Surrogate-model predictions

Crystal, Functional, Remark, Work of separation [J m⁻²]
hexagonal Tm(0001)/orthorhombic TiGe2(010), ML-estimated r2SCAN+rVV10, -, 2.91
P63/mmc Be(0001) on P63/mmc NiSb(10-10), ML-estimated r2SCAN+rVV10, -, 1.23
R-3m HgIn(01-12) on P-6m2 WC(10-10), ML-estimated r2SCAN+rVV10, -, 1.69
cubic K2SiF6(111)/rhombohedral CaPtF6(01-12), ML-estimated r2SCAN+rVV10, -, 0.25
α-Po(100)/tetragonal Th2N2Te(103), ML-estimated r2SCAN+rVV10, this method failed a lab check: work of separation, 0.59
Fm-3m ScS(100) on P63/mmc Ti2GaN(0001), ML-estimated r2SCAN+rVV10, -, 2.49
F-43m ErNiSb(110) on F-43m GaSb(100), ML-estimated r2SCAN+rVV10, -, 1.49
Pnma Ni3B(010) on P63/mmc Be(0001), ML-estimated r2SCAN+rVV10, -, 4.74